Rough figures, taken from calculations and perturbed at random

Compound, Space group, Case, Theory, Remark, Result
monoclinic hafnium oxide, P21/c, lanthanum-on-hafnium substitution complexed with a strontium-on-hafnium substitution, approximate HSE06, the host may rearrange around La_Hf–Sr_Hf(0); the host may rearrange around Sr_Hf(0), pairing energy for La_Hf^{×} + Sr_Hf^{×} ⇌ (La_Hf-Sr_Hf)^{×} (> 0 is attractive) 0.73 eV
AlN (aluminum nitride), -, sulfur-on-nitrogen substitution complexed with an aluminum-site vacancy, approximate HSE06, S_N–v_Al can rearrange into a lower defect; v_Al can rearrange into a lower defect, pairing energy for S_N^{•} + V_Al′′ ⇌ (S_N-V_Al)′ (> 0 is attractive) 3.39 eV
4H-SiC, P63mc, As on Si's site next to interstitial C, approximate HSE06, -, pairing energy for As_Si^{•} + C_i′ ⇌ (As_Si-C_i)^{×} (> 0 is attractive) 0.74 eV
GaN (gallium nitride), -, manganese-on-gallium substitution complexed with a zinc-on-gallium substitution, approximate HSE06, -, pairing energy for Fermi energy at the valence band edge (> 0 is attractive) 0.61 eV
monoclinic zirconia, P21/c, chlorine-on-oxygen substitution, approximate HSE06, -, (0/−1) defect level above the top of the valence band 4.76 eV
tetragonal SrTiO3, I4/mcm, La on Sr's site next to La on Sr's site, approximate HSE06, "sensitive to the host's soft mode; the perfect host can distort, which the reference lacks", pairing energy for La_Sr^{•} + La_Sr^{•} ⇌ (La_Sr-La_Sr)^{••} (> 0 is attractive) 0.05 eV
wurtzite beryllium oxide, -, "oxygen-vacancy-assisted migration of oxygen-site carbon, q=-2", approximate r²SCAN, At the highest saddle the closed shell isn't the lowest electronic state, E_mig within the (0 0 1) plane 5.47 eV
rutile tin dioxide, P42/mnm, tin-site vacancy, approximate HSE06, v_Sn(0) can rearrange into a lower defect; the host may rearrange around v_Sn(0); the host may rearrange around v_Sn(-1); v_Sn can rearrange into a lower defect, (0/−1) defect level above the top of the valence band 1.75 eV
β-silicon nitride, -, magnesium-on-silicon substitution complexed with a magnesium-on-silicon substitution, approximate HSE06, the host may rearrange around Mg_Si–Mg_Si(-1), pairing energy for Mg_Si′ + Mg_Si^{×} ⇌ (Mg_Si-Mg_Si)′ (> 0 is attractive) 1.28 eV
beta-gallium oxide, C2/m, beryllium-on-gallium substitution complexed with a carbon-on-oxygen substitution, approximate HSE06, -, pairing energy for Be_Ga′ + C_O^{×} ⇌ (Be_Ga-C_O)′ (> 0 is attractive) -0.43 eV
CuAu-I ordered InGaAs2, P-4m2, "Si on Ga's site next to a vacancy of Ga, an ordered alloy", approximate HSE06, Si_Ga–v_Ga(-2) can rearrange into a lower defect; Si_Ga–v_Ga can rearrange into a lower defect; v_Ga can rearrange into a lower defect, pairing energy for Si_Ga^{•} + V_Ga′′′ ⇌ (Si_Ga-V_Ga)′′ (> 0 is attractive) 0.84 eV
zinc-blende CdTe, F-43m, vacancy of Cd next to interstitial H, approximate HSE06, -, pairing energy for V_Cd′′ + H_i^{•} ⇌ (V_Cd-H_i)′ (> 0 is attractive) 1.19 eV